Approximate values from a learned model for known or invented materials.

We ran ML-r2SCAN+rVV10 with HSE06 band edges on cubic AlSb (110) on cubic KHgF3 (100) and found that its valence band offset E_v(film) − E_v(substrate) is 1.87 eV. We ran ML-r2SCAN+rVV10 with HSE06 band edges on orthorhombic AlGaN2 (010) [wurtzite (10-10)] on rhombohedral ZnSnF6 (01-12) and found that its valence band offset E_v(film) − E_v(substrate) is 3.00 eV. We ran ML-r2SCAN+rVV10 with HSE06 band edges on orthorhombic Sr3Sn2O7 (100) on orthorhombic CsPbBr3 (010) and found that its valence band offset E_v(film) − E_v(substrate) is -1.98 eV. When cubic CaS (100) on cubic RuTe2 (111) is calculated with ML-r2SCAN+rVV10 with HSE06 band edges, the valence band offset E_v(film) − E_v(substrate) is -0.32 eV. When cubic BaF2 (110) on orthorhombic Ca3GeO (110) is calculated with ML-r2SCAN+rVV10 with HSE06 band edges, the valence band offset E_v(film) − E_v(substrate) is -7.09 eV. We ran ML-r2SCAN+rVV10 with HSE06 band edges on Fm-3m PrN(100) on F-43m GaAs(100), fit 2 (remark: 4f levels left out) and found that its valence band offset E_v(film) − E_v(substrate) is -0.71 eV. When R-3m Bi2Te2Se(0001) on P-4m2 Si3Ge(110) [diamond structure (100)] is calculated with ML-r2SCAN+rVV10 with HSE06 band edges, the valence band offset E_v(film) − E_v(substrate) is -0.44 eV. We ran ML-r2SCAN+rVV10 with HSE06 band edges on F-43m ErNiSb(110) on I-42d SiO2(110) (remark: 4f levels left out) and found that its valence band offset E_v(film) − E_v(substrate) is 4.98 eV. When orthorhombic SnS (100) on cubic InP (110) is calculated with ML-r2SCAN+rVV10 with HSE06 band edges, the valence band offset E_v(film) − E_v(substrate) is 0.35 eV. When cubic InAs (110) on cubic CaF2 (111) is calculated with ML-r2SCAN+rVV10 with HSE06 band edges, the valence band offset E_v(film) − E_v(substrate) is 5.23 eV. When cubic La2O3 (110) on tetragonal Ba4As2O (101) is calculated with ML-r2SCAN+rVV10 with HSE06 band edges, the valence band offset E_v(film) − E_v(substrate) is -2.92 eV. We ran ML-r2SCAN+rVV10 with HSE06 band edges on cubic CdF2 (111) on rhombohedral RbErO2 (0001) (remark: 4f levels left out) and found that its valence band offset E_v(film) − E_v(substrate) is -4.44 eV.